Surrogate-model predictions for materials that may not exist (not first-principles results)

trigonal W2SiS6 (P-3m1)
functional: ML-r2SCAN+rVV10
shear modulus G: 39.5 GPa